## Ca4MgS5 (P-1)
ML-r²SCAN+rVV10 and r²SCAN results
intensity of the strongest IR band: 916 km/mol